Estimated by a model fitted to DFT

Compound & Symmetry & Case & Method & Remark & Result \\
\hline
zinc blende SiC & - & O–Cl complex ($\mathrm{O_{C}}$–$\mathrm{Cl_{C}}$) & ML-predicted HSE06 & - & pairing energy for $\mathrm{Cl_{C}}^{+}$ + $\mathrm{O_{C}}^{2+}$ → ($\mathrm{Cl_{C}}$-$\mathrm{O_{C}}$)$^{3+}$ (positive = bound) 0.15 eV \\
hexagonal BN & - & Ge–F complex ($\mathrm{Ge_{B}}$–$\mathrm{F_{N}}$) & ML-HSE06 & - & pairing energy for $\mathrm{F_{N}}^{0}$ + $\mathrm{Ge_{B}}^{-}$ → ($\mathrm{F_{N}}$-$\mathrm{Ge_{B}}$)$^{-}$ (positive = bound) 2.75 eV \\
BAs & F-43m & H migration by the interstitial mechanism, zinc-blende, charge -1 & ML-r2SCAN & - & migration barrier 1 eV \\
monoclinic HfO$_2$ & - & C–W complex ($\mathrm{C_{i}}$–$\mathrm{W_{Hf}}$) & estimated HSE06 & shallow levels aren't counted & E(4+/2+) - E$_{VBM}$ 2.43 eV \\
HfZrO4 & Pc & Be on Zr's site next to In on Zr's site, an ordered alloy & ML-HSE06 & shallow levels aren't counted & E(0/−) - E$_{VBM}$ 1.01 eV \\
wurtzite GaN & P63mc & K on Ga's site next to a vacancy of Ga & surrogate HSE06 & shallow levels aren't counted & E(+/0) - E$_{VBM}$ 0.91 eV \\
cubic Sc$_2$O$_3$ & Ia-3, no. 206 & vacancy–K complex ($\mathrm{Va_{O}}$–$\mathrm{K_{Sc}}$) & ML-estimated HSE06 & shallow levels aren't counted & E(2+/0) - E$_{VBM}$ 0.96 eV \\
ZnSe & F-43m & Al migration by the interstitial mechanism, zinc-blende, charge 0 & surrogate r2SCAN & - & migration barrier 1.04 eV \\